Calculated results with some random noise added

approximate HSE06 predicts that the V_Ga defect directly beside Sn at a site normally held by Ga in β-Ga2O3 (remark: Sn_Ga–v_Ga(+2) can rearrange into a lower defect; the host may rearrange around Sn_Ga–v_Ga(+2); Sn_Ga–v_Ga can rearrange into a lower defect) has a ε(+2/0) above the valence band maximum of 2 eV. approximate r2SCAN predicts that interstitial W atoms carrying total charge +6 in rutile SnO2 (remark: r2SCAN's barrier changed by -0.32 eV from the smaller supercell to the larger, so it may not be converged in the cell's size; In r2SCAN another form that isn't compact lies up to 0.2 eV below the one that the barrier counts from; The lowest form's or the saddle's largest moves, in the smaller cell and then in HSE06, add up to over 0.8 Å, so HSE06's value is less sure) has a rate-limiting migration barrier (within the (0 0 1) plane) of 1.68 eV.